Machine-learning estimates, not calculations

Crystal; Functional; Remark; Work of separation [J/m²]
I41/amd Mo2N(100) on P6/mmm Li3N(10-10); ML-r²SCAN+rVV10; this method failed a lab check: work of separation; 1.52